We used a machine-learned model to estimate what the named method would give for every value below; these are not calculations or measurements. Some random noise has been added.

If ML-predicted r2SCAN meta-GGA is used for the Hf5Ge3/silicon (110) heterointerface hosting the Pd interstitial (remark: an idealized interface), the resulting segregation energy (best interface site versus semiconductor bulk, negative values favour pile-up) is about -2.6 eV.
For the Au_i defect at the molybdenum disilicide/germanium (110) interface (remark: an idealized interface), the segregation energy per dopant atom expected from ML-predicted r2SCAN meta-GGA is -2.15 eV.
Estimated bulk-to-interface segregation energy for Al on the Si sublattice at the interface that silicon (111) forms with tungsten carbide (remark: an idealized interface) (ML-predicted r2SCAN meta-GGA): about -1.8 eV.
We consider the Fe_i defect where YCu5 (relaxed from COD 2106139) meets silicon (110) (remark: an idealized interface), for which the ML-predicted r2SCAN meta-GGA interfacial segregation energy (energy at the preferred interface site, taking the semiconductor interior as zero) is -2.53 eV.
Evaluating the interfacial segregation energy for a substitutional C atom at the Ir2Si (Co2Si type)/silicon (111) interface (remark: an idealized interface) with ML-predicted r2SCAN meta-GGA gives -0.4 eV.
Q: What is the ML-predicted r2SCAN meta-GGA segregation energy (energy change on moving the dopant from inside the semiconductor to its most stable interface site) for the C interstitial at the interface of SiGe (110) with an overlayer of nickel monosilicide (MnP type) (remark: an idealized interface)? A: -2.3 eV.
Checked the ML-predicted r2SCAN meta-GGA segregation energy per atom (most stable interface position minus a position inside the semiconductor) for one As atom in place of a host Si atom at the silicon (100) face beneath a layer of tungsten disilicide (remark: an idealized interface) and got about -0.76 eV.
For the platinum monogermanide/silicon (111) interface with a single Te atom replacing Si (remark: an idealized interface), we find the ML-predicted r2SCAN meta-GGA interface segregation energy (referenced to the dopant inside the semiconductor, negative if the best interface site attracts it) to be about -1.33 eV.
With exchange and correlation described by ML-predicted r2SCAN meta-GGA, the minimum segregation energy (interface minus semiconductor interior, at the most favourable site) for the iridium/silicon (110) interface with interstitial Cr (remark: an idealized interface) is -2.2 eV.
The ML-predicted r2SCAN meta-GGA number for the segregation energy (minimum dopant energy over interface sites minus its energy within the semiconductor) of a single S interstitial at the palladium/silicon (110) interface (remark: an idealized interface) is -2.4 eV.
Property: segregation energy (energy change on moving the dopant from inside the semiconductor to its most stable interface site); system: an interface between NbIr3 and germanium (110) containing Be occupying one Ge site (remark: an idealized interface); ML-predicted r2SCAN meta-GGA value: -1.4 eV.
For the Au_i defect at the junction of strontium and silicon (100) (remark: an idealized interface), the segregation energy (minimum dopant energy over interface sites minus its energy within the semiconductor) expected from ML-predicted r2SCAN meta-GGA is -4.31 eV.
As for Al at a site normally held by Si at an interface site in the Ti3Pt5 (relaxed from COD 1522192)/silicon (110) stack (remark: an idealized interface), the solute segregation energy (energy with the dopant at its preferred interface site less that with it in the semiconductor) with ML-predicted r2SCAN meta-GGA comes out at -1.95 eV.
